# Values estimated by a neural network for materials that may not exist (not calculations)

According to ML-r2SCAN+rVV10, CaH<sub>2</sub>O<sub>8</sub>S<sub>2</sub> in P-1, triclinic has an electron effective mass along [001] of 0.6 m_0. According to ML-r2SCAN, Ca<sub>3</sub>Mg<sub>4</sub> in I4/mmm, tetragonal has a ρ × λ (best axis) of 14 ×10⁻¹⁶ Ω m².